Surrogate-model predictions

{"compound": "Fm-3m PaAs(100) on Imm2 Cu2GeTe3(010)", "method": "surrogate r²SCAN+rVV10", "W_sep [J/m²]": 0.9}
{"compound": "Au(111) grown on AlAs(111)A", "method": "surrogate r²SCAN+rVV10", "remark": "this method failed a lab check: work of separation", "W_sep [J/m²]": 1.87}